Surrogate-model predictions

Calculations on TbHg(100) with a Ti5Si3(0001) overlayer with estimated r²SCAN+rVV10 yield a work of separation per unit area of 3.02 J/m^2.
Calculations on BP(111)A with a Hf(0001) overlayer with estimated r²SCAN+rVV10 (remark: this method failed a lab check: work of separation) yield a work of separation per unit area of 5.08 J/m^2.
With estimated r²SCAN+rVV10, we obtain for LaSb(100) with a NbAu2(10-10) overlayer a work of separation per unit area of 2.56 J/m^2.
With estimated r²SCAN+rVV10, we obtain for NaCl(100) with a Cu2ZnGeSe4(001) overlayer a work of separation per unit area of 0.38 J/m^2.
Calculations on Fe3Al2Si4(001) with a TiRu(110) overlayer with estimated r²SCAN+rVV10 yield a work of separation per unit area of 4.16 J/m^2.
With estimated r²SCAN+rVV10, we obtain for Ta5B6(010) with a ScAl3(110) overlayer a work of separation per unit area of 3.58 J/m^2.
Calculations on the interface between CuAu(101) and ZrSi2(001) (C49 structure) with estimated r²SCAN+rVV10 (remark: this method has passed no lab check, and failed one on pairs that react) yield an interface separation energy of 2.59 J/m^2.
Calculations on β-W(100) with a TaNi2(112) overlayer with estimated r²SCAN+rVV10 yield a work of separation per unit area of 5.46 J/m^2.
With estimated r²SCAN+rVV10, we obtain for BaCO3(101) with a Cr5B3(001) overlayer (remark: this method failed a lab check: work of separation) a work of separation per unit area of 1.13 J/m^2.
Calculations on K2Pt(111) with a CaMg2Sb2(0001) overlayer with estimated r²SCAN+rVV10 yield a work of separation per unit area of 0.64 J/m^2.
With estimated r²SCAN+rVV10, we obtain for Hf2S(0001) with a MoN(11-20) overlayer a work of separation per unit area of 4.66 J/m^2.
Calculations on Mo(110) on GaN(11−20) (wurtzite structure) with estimated r²SCAN+rVV10 (remark: this method failed its lab check) yield an interface separation energy of 2.97 J/m^2.
Calculations on ZnSnSb2(110) with a Ti5Si3(10-10) overlayer with estimated r²SCAN+rVV10 (remark: this method failed a lab check: work of separation) yield a work of separation per unit area of 2.33 J/m^2.
Calculations on TaO2(100) with a Pd2Si(11-21) overlayer with estimated r²SCAN+rVV10 yield a work of separation per unit area of 1.36 J/m^2.
Calculations on cubic CdS(110) with a RuSi(110) overlayer with estimated r²SCAN+rVV10 yield a work of separation per unit area of 1.38 J/m^2.
With estimated r²SCAN+rVV10, we obtain for P-3m1 TiS2(0001) on R-3 ScCl3(0001) a work of separation per unit area of 0.21 J/m^2.
Calculations on the interface between AgMg(110) and Al2O3(100) (β-gallia structure) with estimated r²SCAN+rVV10 (remark: this method failed a lab check: a work of adhesion's change between two substrates) yield an interface separation energy of 0.54 J/m^2.
Calculations on CuBr(110) with an AlGaAs2(100) [zincblende (110)] overlayer with estimated r²SCAN+rVV10 yield a work of separation per unit area of 1.07 J/m^2.
Calculations on P63/mmc TiSe(10-10) on Cmcm CaTi2O4(021) with estimated r²SCAN+rVV10 yield a work of separation per unit area of 1.68 J/m^2.
Calculations on SnS(100) with a PbTe(111) overlayer with estimated r²SCAN+rVV10 yield a work of separation per unit area of 0.33 J/m^2.
With estimated r²SCAN+rVV10, we obtain for V2AlC(0001) with an Y4C5(010) overlayer a work of separation per unit area of 4.58 J/m^2.
With estimated r²SCAN+rVV10, we obtain for SiTe2(01-11) with a Ti2O(01-11) overlayer a work of separation per unit area of 2.34 J/m^2.
Calculations on P63/mmc Sr(0001) on P63/mmc Os(0001) with estimated r²SCAN+rVV10 yield a work of separation per unit area of 2.6 J/m^2.
Calculations on P63/mmc InSe(0001) on P-3m1 MgI2(0001) with estimated r²SCAN+rVV10 yield a work of separation per unit area of 0.22 J/m^2.